Approximate values from a learned model for real and hypothetical materials (not first-principles results):

ML-DFT (r2SCAN) predicts that MgSO4 (P21/c) has an effective mass of a hole (m*_h) of 5 m_e. ML-r2SCAN+rVV10 predicts that Ge18H19NO (P-1, No. 2) has an effective mass of a hole (m*_h) of 1.4 m_e. ML-r2SCAN+rVV10 gives KTlZnCl4 (P2_1/m, No. 11) an effective mass of a hole (m*_h) of 1.7 m_e. ML-DFT (r2SCAN) gives Na3La4Sm2Sb3O18 (P1) an effective mass of a hole (m*_h) of 7 m_e. ML-r2SCAN+rVV10 predicts that Cs2Rb2NaTl3Br14 (R-3) has an effective mass of a hole (m*_h) of 5 m_e. ML-DFT (r2SCAN) predicts that Sm2Cd2SnO7 (P-421m) has an effective mass of a hole (m*_h) of 2.8 m_e. ML-r2SCAN+U predicts that (NH4)2LiCrF6 (P1, No. 1) has an effective mass of a hole (m*_h) of 27 m_e. ML-r2SCAN+rVV10 gives Tl2DyCl5 (Pnma, No. 62) an effective mass of a hole (m*_h) of 1.5 m_e. ML-r2SCAN+rVV10 gives Na3SF (Pm-3m) an effective mass of a hole (m*_h) of 1.7 m_e. ML-r2SCAN+rVV10 predicts that Cs2Tl2Sb3Cl15 (C2/c) has an effective mass of a hole (m*_h) of 4 m_e. ML-r2SCAN+rVV10 predicts that C16H14CaV2O4 (C2/c, No. 15) has an effective mass of a hole (m*_h) of 15 m_e. ML-r2SCAN+rVV10 gives Tl6W2TeO18 (P3, No. 143) an effective mass of a hole (m*_h) of 6 m_e. ML-r2SCAN+rVV10 predicts that RbKAu2S2 (Amm2) has an effective mass of a hole (m*_h) of 1.1 m_e. ML-r2SCAN+U predicts that Ba2V3O8 (P6_3mc, No. 186) has an effective mass of a hole (m*_h) of 7 m_e. ML-DFT (r2SCAN) predicts that SrZn2WO6 (R3, No. 146) has an effective mass of a hole (m*_h) of 2.9 m_e. ML-DFT (r2SCAN) predicts that Ba8Sr23VO32 (P4/mmm, No. 123) has an effective mass of a hole (m*_h) of 26 m_e. ML-r2SCAN+rVV10 gives AuS2Cl2 (Fmm2) an effective mass of a hole (m*_h) of 1.4 m_e. ML-DFT (r2SCAN) predicts that ordered Ca0.5Sr0.5F2 (R-3m, No. 166) has an effective mass of a hole (m*_h) of 4 m_e. ML-DFT (r2SCAN) gives calcium niobium oxynitride (CaNbO2N) (C222_1, No. 20) an effective mass of a hole (m*_h) of 1.2 m_e. ML-r2SCAN+rVV10 gives CsLiNaCl3 (Cmcm) an effective mass of a hole (m*_h) of 4 m_e. ML-r2SCAN+rVV10 gives TlP2H16C4N2Cl (P-1) an effective mass of a hole (m*_h) of 3 m_e. ML-r2SCAN+rVV10 gives Cs3TcBr7 (P-4b2, No. 117) an effective mass of a hole (m*_h) of 7 m_e. ML-r2SCAN+rVV10 gives Cs4CuGaTe4 (P-1) an effective mass of a hole (m*_h) of 4 m_e. ML-DFT (r2SCAN) gives Tl2FeMoSe5 (Pnma, No. 62) an effective mass of a hole (m*_h) of 2.4 m_e. ML-DFT (r2SCAN) predicts that SrTi2IrO8 (Cmmm) has an effective mass of a hole (m*_h) of 2.0 m_e. ML-r2SCAN+rVV10 predicts that Rb7Sr18BrCl8O17 (Imm2) has an effective mass of a hole (m*_h) of 4 m_e. ML-r2SCAN+rVV10 gives CdPb2O2Cl2 (C2/m) an effective mass of a hole (m*_h) of 1.7 m_e. ML-r2SCAN+rVV10 predicts that NaCd2ICl7 (P-1, No. 2) has an effective mass of a hole (m*_h) of 8 m_e. ML-DFT (r2SCAN) predicts that Mg2Al4Sn5O18 (Cccm) has an effective mass of a hole (m*_h) of 4 m_e. ML-r2SCAN+U+rVV10 predicts that CsPbVCl6 (P312, No. 149) has an effective mass of a hole (m*_h) of 6 m_e. ML-r2SCAN+U gives copper metasilicate (CuSiO3) (P2_12_12_1, No. 19) an effective mass of a hole (m*_h) of 10 m_e. ML-DFT (r2SCAN) predicts that IrAsTe (P2_13, No. 198) has an effective mass of a hole (m*_h) of 0.4 m_e.